Estimates for ideal, clean interfaces

At the ML-estimated r2SCAN+rVV10 level, VB (010) (Cmcm) on a Ba3P4 (010) (Fdd2) substrate (remark: this method failed a lab check: work of separation) shows a work of separation of 2.56 J/m².

According to ML-estimated r2SCAN+rVV10, PbTiO3 (100) (P4mm) on a Sr2PdO3 (101) (Immm) substrate has a work of separation of 1.61 J/m².